These calculated values have been blurred a little, so none is exact

Calculations on Si in place of one Al atom paired with interstitial H in α-Al2O3 with approximate HSE06 yield a binding energy (positive if they attract) (Si_Al(+1) + H_i(-1) → Si_Al–H_i(0)) of 0.65 eV.
With approximate HSE06, we obtain for an extra, interstitial fluorine atom beside germanium at a silicon site in silicon a binding energy (positive if they attract) (between neutral defects) of -0.11 eV.